Rough figures, taken from calculations and perturbed at random.

The approximate HSE06 prediction for the impurity energy in bulk germanium relative to bulk silicon of Ge on (111) Si with Ga substitution for either Ge or Si at the interface (1.95×10¹⁴ per cm²) is -0.59 eV.
As for Cu migration by the interstitial mechanism in GaAs (F-43m, zinc-blende, charge +1), the ΔE_m for 3D migration with approximate r2SCAN comes out at 0.67 eV.
For reference, the approximate r2SCAN+rVV10 with HSE06 band edges CBM of LaOBr relative to Bi2Te3 for a vertical LaOBr/Bi2Te3 heterostructure of monolayers is 2.8 eV.
For the complex binding energy (neutral pair from neutral constituents, isolated defects minus complex) of Lu on Hf's site next to N on O's site in monoclinic HfO2 (P21/c), approximate HSE06 yields about 1.5 eV.
In this work, the highest transition-state energy among solute hops for Ge migration by the vacancy mechanism in Y2O3 (Ia-3, bixbyite, on Y's site, paired with a vacancy of Y, charge -2) at the approximate HSE06 level is 1.95 eV.
Method: approximate r2SCAN+rVV10; property: unrelaxed work of adhesion; structure: the TaSe2–monolayer MoSe2 interface; value: about 0.5 J/m^2.
For the separation work of orthorhombic Cu2SnTe3(010)/cubic Pb(110), approximate r2SCAN+rVV10 yields about 0.5 J/m^2.
The interface segregation energy with respect to a bulk-like site in In0.5Ga0.5P obtained with approximate r2SCAN for Mn incorporated on Ga or In sites at the In0.5Ga0.5P/GaAs(001) heterojunction interface (1.56×10¹⁴ per cm²) is about -0.07 eV.
